Values estimated by a neural network for known or invented materials.

Formula; Space group; Case; Method; Remark; Result
Al(001) deposited on SnO2(101); -; -; ML-r²SCAN+rVV10; this method failed a lab check; work of separation 3.00 J/m²
Cd4BeSe5; I-4, no. 82; Li_Cd center, in the growth that favours it most; ML-r²SCAN+rVV10 with HSE06 band edges; further charges may be stable; formation energy with Fermi level in mid gap 0.20 eV
MgSbPO6; P-31c, no. 163; -; ML-r²SCAN; -; bulk modulus 154 GPa
rubidium tungstate; C2, no. 5; (001) surface; ML-r²SCAN+rVV10; -; ionization energy 6.15 eV
film of Ta5Si3(110) [I4/mcm] on Mg2Sn(111) [Fm-3m]; -; -; ML-r²SCAN+rVV10; this method failed a lab check; work of separation 2.12 J/m²
PdGa5 contact on Ge(100); -; -; ML-r²SCAN with HSE06 band edges; this method failed a lab check; electron barrier 0.65 eV
SeO; P42/mmc; (110) surface; ML-r²SCAN; -; work function 5.28 eV
film of InGaP2(100) [P-4m2] [zincblende (110)] on ZnF2(110) [P42/mnm], lattice match 2; -; -; ML-r²SCAN+rVV10; this method failed a lab check; work of separation 0.75 J/m²